Machine-learned estimates follow: all values approximate what the named method would give, and none is a calculation or measurement. Some random noise has been added.

In ML-predicted r2SCAN+rVV10, the work of separation (relaxed, with the impurity staying on whichever surface gives the lower energy) associated with a layer of Mo(110) on a substrate of tetragonal zirconia-type ZrO2(001) with F at a dose of 3.3e14 cm^-2 sandwiched between them (remark: this method failed a lab check: a work of adhesion's change between two substrates) is 2.4 J/m².
Applied to RuB2(110) (ruthenium diboride structure) coated with Ir(111), with B at 3.0 atoms per nm² at the boundary (remark: this method has passed no lab check, and failed one on pairs that react), ML-predicted r2SCAN+rVV10 gives the work of separation after relaxation as 3.9 J/m2.
In ML-predicted r2SCAN+rVV10, the relaxed work of separation (impurity left on the energetically preferred surface) associated with the Zn(0001)-on-Ti-ended Ti5Si3(10-11) (Mn5Si3 structure) interface carrying 9.8e14 atoms/cm² of O (remark: this method has passed no lab check, and failed one on pairs that react) is about 0.82 J/m².
If ML-predicted r2SCAN is used for the Ti(0001)/SnO2(110) (rutile structure) junction incorporating 1.3e15 atoms/cm² of Cl (remark: not checked against measurements), the resulting work of separation (relaxed separated slabs minus the joined interface, per unit area, with the impurity on its preferred side) is 0.8 J/m2.
Property: work of separation after relaxation; system: Mo(110) on SrO-ended cubic perovskite-type SrTiO3(001) with a sheet density of 8.2e14 N atoms per cm² trapped beneath the film (remark: this method failed a lab check: a work of adhesion's change between two substrates); ML-predicted r2SCAN+rVV10 value: 1.3 J/m2.
Going by ML-predicted r2SCAN, the interfacial work of separation for VN(001) (rock salt structure) covered first with 1/2 ML of F and then with CuPd(110) (remark: not checked against measurements) should be about 0.5 J/m2.
Note on Ag(001) in contact with rutile-type SnO2(110) across an interface containing H at an areal density of 4.7 nm^-2 (remark: this method failed a lab check: a work of adhesion's change between two substrates): work of separation (relaxed, with the impurity staying on whichever surface gives the lower energy) with ML-predicted r2SCAN+rVV10 is 0.64 J/m².
The ML-predicted r2SCAN result for the relaxed work of separation (impurity left on the energetically preferred surface) of TiN(001)/OsO2(110) (rutile structure) with 1.0e15 Cl atoms per square centimetre between film and substrate (remark: not checked against measurements) is 0.29 J/m².
Here the relaxed interfacial work of separation for a layer of In(101) on a substrate of TaN-ended ε-Fe2N-type Ta2N(11-21) with C impurities at 8.8e14 cm⁻² sandwiched between them (remark: this method has passed no lab check, and failed one on pairs that react) is given by ML-predicted r2SCAN+rVV10 as 1.12 J/m².
